formula	functional	remark	n-type Schottky barrier height [eV]
VB₂(101̄2)/AgGaTe₂(110)	ML-r2SCAN+rVV10 with HSE06 band edges	this method failed a lab check	0.38
AlB₂(101̄2)/SrO(100)	ML-r2SCAN+rVV10 with HSE06 band edges	this method failed a lab check	1.33
hexagonal NbN(101̄1)/CdZnTe₂(100) [zincblende (110)]	ML-r2SCAN+rVV10 with HSE06 band edges	this method failed a lab check	0.42
TaN(101̄0) (P6̄m2)/SeO₂(100)	ML-r2SCAN+rVV10 with HSE06 band edges	this method failed a lab check	1.59
δ-NbN(100)/As₂Se₃(010)	ML-r2SCAN+rVV10 with HSE06 band edges	this method failed a lab check	0.97
FeCo(110)/ZrGeTe₄(010)	ML-r2SCAN+rVV10 with HSE06 band edges	this method failed a lab check	0.36
Cr₂AlC(101̄0)/Xe(100)	ML-r2SCAN+rVV10 with HSE06 band edges	this method failed a lab check	2.82
NbB₂(101̄1)/InGaZnO₄(112̄0)	ML-r2SCAN+rVV10 with HSE06 band edges	this method failed a lab check	0.05
HoMg(110)/InAs(110)	ML-r2SCAN+rVV10 with HSE06 band edges	this method failed a lab check; 4f levels left out	-0.49
In(101)/BiAlO₃(112̄0)	ML-r2SCAN+rVV10 with HSE06 band edges	this method failed a lab check	0.68
CuAl₂(101)/hexagonal BN(0001)	ML-r2SCAN+rVV10 with HSE06 band edges	this method failed a lab check	2.93
PtCoO₂(112̄0)/NaI(100), coincidence cell 2	ML-r2SCAN+rVV10 with HSE06 band edges	this method failed a lab check	2.42
YPt₃(100)/WS₂(0001)	ML-r2SCAN+rVV10 with HSE06 band edges	this method failed a lab check	0.71
Hf₃AlN(001)/ScVO₄(101)	ML-r2SCAN+rVV10 with HSE06 band edges	this method failed a lab check	0.20
Nb₃S₄(101̄0)/MoSe₂(0001)	ML-r2SCAN+rVV10 with HSE06 band edges	this method failed a lab check	0.43
Hf₃AlN(001)/Sc₂O₃(110)	ML-r2SCAN+rVV10 with HSE06 band edges	this method failed a lab check	1.09
Bi₂Ru₂O₇(111)/TiO₂(110) (P4₂/mnm)	ML-r2SCAN+rVV10 with HSE06 band edges	this method failed a lab check	0.63
Cu(110)/Sr₄As₂O(110)	ML-r2SCAN+rVV10 with HSE06 band edges	this method failed a lab check	0.68
MoP(101̄0)/Bi₄Te₃(101̄1)	ML-r2SCAN+rVV10 with HSE06 band edges	this method failed a lab check	0.09
AlB2-type YSi₂(101̄0)/CaSe(100)	ML-r2SCAN+rVV10 with HSE06 band edges	this method failed a lab check	1.44
Co₂Si(101)/InF₃(0001)	ML-r2SCAN+rVV10 with HSE06 band edges	this method failed a lab check	1.10
NbO(110)/CaCl₂(010)	ML-r2SCAN+rVV10 with HSE06 band edges	this method failed a lab check	2.05
hexagonal C(0001)/ScNiSb(110)	ML-r2SCAN+rVV10 with HSE06 band edges	this method failed a lab check	0.37
Ag(111)/BaAu₂O₄(112)	ML-r2SCAN+rVV10 with HSE06 band edges	this method failed a lab check	1.46
Nb₂B₃(010)/HfS₂(0001)	ML-r2SCAN+rVV10 with HSE06 band edges	this method failed a lab check	0.23
VB₂(101̄1)/InSe(0001) (P6₃/mmc)	ML-r2SCAN+rVV10 with HSE06 band edges	this method failed a lab check	-0.24
Cr(110)/Y₃GaO₆(110)	ML-r2SCAN+rVV10 with HSE06 band edges	this method failed a lab check	1.46
Pt₂Si(112)/BaMg₂P₂(0001)	ML-r2SCAN+rVV10 with HSE06 band edges	this method failed a lab check	0.51
Pm-3m SrMg(110) on F-43m GaAs(100)	ML-r2SCAN+rVV10 with HSE06 band edges	this method failed a lab check	0.62
CaAg(010)/trigonal La₂O₃(0001), coincidence cell 2	ML-r2SCAN+rVV10 with HSE06 band edges	this method failed a lab check	0.97
TiSi₂(001) (Cmcm)/CuInTe₂(001)	ML-r2SCAN+rVV10 with HSE06 band edges	this method failed a lab check	0.51
NiTe₂(0001)/PtP₂(110)	ML-r2SCAN+rVV10 with HSE06 band edges	this method failed a lab check	0.94